ML estimates for known or invented materials.

Calculations on the CdSe(0001)–PtSn$_{2}$ interface with ML-r2SCAN meta-GGA yield an interfacial energy of 0.60 J/m^2.
With ML-r2SCAN meta-GGA, we obtain for the (01-14) surface of BiBe2Te3 (P-3m1) a ΔE_CO* (r2SCAN) of -0.75 eV.
With ML-r2SCAN+rVV10, we obtain for glassy Al$_{0.56}$Si$_{0.44}$O$_{x}$N$_{y}$ (N/(N+O) = 0.42) (remark: a learned potential made the glass) a formation energy relative to the pure elements of -2.24 eV per atom.
With ML-r2SCAN+rVV10 with HSE06 band edges, we obtain for PtSi(011) deposited on PbTi$_{3}$O$_{7}$(001) (remark: this method failed a lab check) an n-SBH of 0.62 eV.
Calculations on La$_{3}$Li$_{3}$As$_{4}$S$_{13}$ (P1) with ML-r2SCANh (remark: without LO-TO splitting) yield a highest Γ-point phonon frequency of 437 cm⁻¹.
Calculations on Sn$_{2}$AuRh (P2$_{1}$/m) with ML-r2SCAN meta-GGA yield a plasma frequency ω$_{p}$ of 4.97 eV.
With ML-r2SCAN+rVV10, we obtain for amorphous In44Si41Ga15 oxide (remark: a learned potential made the glass) an E-modulus of 88 GPa.
With ML-r2SCAN+rVV10 with HSE06 band edges, we obtain for the TaS$_{2}$–ML MoSi$_{2}$N$_{4}$ interface (remark: this method failed a lab check) an n-SBH of 1.99 eV.
With ML-HSE06 hybrid DFT, we obtain for a calcium-on-lithium substitution (Ca$_\text{Li}$) in BaLiAs (P$\bar{6}$m2) (remark: further charges may be stable) an ε(+/0) − E$_{v}$ of 1.08 eV.
Calculations on Ga$_{3}$AlSb$_{3}$As (P6$_{3}$mc) with ML-HSE06 hybrid DFT yield a predicted bandgap of 0.92 eV.
Calculations on HfS$_{2}$(0001)/AlInAs$_{2}$(112) [zincblende (110)] with ML-r2SCAN+rVV10 with HSE06 band edges yield a band offset VBM(HfS$_{2}$) − VBM(AlInAs$_{2}$) of -1.32 eV.
With ML-r2SCAN meta-GGA, we obtain for NbCu2Zn (P4/mmm) a formation energy of -0.04 eV per atom.